Predictions of a model fitted to DFT for materials that may not exist:

[ML-HSE] MnO12Sb4 [P1]: optical dielectric constant = 4.41